Surrogate-model predictions

[ML-r²SCAN+rVV10] NbGe2(10-11) on a BeS(110) substrate (remark: this method failed a lab check: work of separation): work of separation = 0.81 J/m²
[ML-r²SCAN+rVV10] Nb(110)/In2O3(110) (bixbyite type) interface (remark: this method failed a lab check: a work of adhesion's change between two substrates): work of separation = 3.29 J/m²